Estimated by a model fitted to DFT

formula & space group & case & functional & remark & result \\
\hline
α-Al2O3 & - & Sn substituting for Al next to a vacancy on the O site & ML-estimated HSE06 & shallow levels aren't counted & ε(0/-1) − E_V 6.2 eV \\
GeO2 & P42/mnm & Pd(i) in the 0 charge state, rutile & ML-estimated r2SCAN & - & energy barrier for diffusion (excluding formation) 0.43 eV \\
wurtzite AlN & - & Nb on Al's site next to Si on Al's site & estimated HSE06 & shallow levels aren't counted & energy of the +3/+2 transition above the valence band top 2.41 eV \\
alpha-quartz SiO2 & P3221 & first-neighbour pair formed by N at an interstitial site and Al at a site normally held by Si & surrogate HSE06 & - & binding energy (positive if they attract) (Al_Si(-1) + N_i(-1) → Al_Si–N_i(-2)) -1.11 eV \\